## monoclinic ordered Sc2Se1.5S1.5 (space group P2_1/m, monoclinic)
ML-DFT (r2SCAN) results
ε∞ (r2SCAN): 7.98

## tetragonal RuSn4 (space group I4/mmm, tetragonal), (100) surface
ML-DFT (r2SCAN) results
WF: 4.31 eV

## tetragonal NbPt (space group P4/mmm, tetragonal)
ML-DFT (r2SCAN) results
modulus of rigidity: 126 GPa

## BaO(100)/Sb2Te3(0001)
ML-r2SCAN+rVV10 with HSE06 band edges results
valence band discontinuity ΔEv (positive if higher in BaO): -0.32 eV

## orthorhombic SrGa2Se4 (space group Cccm, orthorhombic), (010) surface, from the bulk band edges
ML-hybrid DFT (HSE06) results
ionization energy: 4.73 eV

## Si/a-TmO1.09P0.27 interface
ML-r2SCAN with hybrid band edges results
remark: a learned potential made the glass; this method failed a lab check; 4f levels left out
ΔEc (Tm1O1.09P0.27 minus Si): 1.46 eV

## amorphous Pr0.9Si0.1O0.94N0.4 on monolayer WSe2
ML-r2SCAN with hybrid band edges results
remark: a learned potential made the glass; this method failed a lab check; 4f levels left out
ΔEc (Pr0.9Si0.1O0.94N0.4 minus WSe2): 2.11 eV

## orthorhombic CsLiMo3O10 (space group Pnma, orthorhombic), interstitial Li (Li_i) diffusion, ion charge: 1, path: the easiest
ML-HSE06 on a learned potential's paths results
migration barrier: 0.51 eV